Q: What does ML-r2SCAN+U give for SrNi₂O₃(O₂) (C2/m)?
A: The bulk modulus K is 82 GPa.

Q: What does ML-r2SCAN+rVV10 give for InGa3Bi4 (P-43m)?
A: The bulk modulus K is 42 GPa.

Q: What does ML-r2SCAN+U give for Pd₂GeO₆ (Pnnm)?
A: The bulk modulus K is 214 GPa.

Task: estimate the ML-r2SCAN result for CoTa₄S₈ (P6₃/mmc).
Answer: bulk modulus K 83 GPa

Task: estimate the ML-r2SCAN result for NaSr₆BeAl₁₂N₁₇ (Pmc2₁).
Answer: bulk modulus K 143 GPa

Q: What does ML-r2SCAN give for Mg₂Ru₁₂Pb₇O₁₂ (P6̄m2)?
A: The bulk modulus K is 145 GPa.

Task: estimate the ML-r2SCAN+rVV10 result for O2AgP (Fm-3m).
Answer: bulk modulus K 107 GPa

Q: What does ML-PBEsol give for IrPt₂Zn₆ (C2/m)?
A: The bulk modulus K is 171 GPa.

Task: estimate the ML-r2SCAN+rVV10 result for Sb4TeSe2 (R-3m).
Answer: bulk modulus K 36 GPa

Q: What does ML-r2SCAN give for N₂PdTi₉ (P4/mmm)?
A: The bulk modulus K is 161 GPa.

Task: estimate the ML-r2SCAN result for TiZrCoO (R3m).
Answer: bulk modulus K 170 GPa

Q: What does ML-r2SCAN give for Se11S (F-43m)?
A: The bulk modulus K is 17 GPa.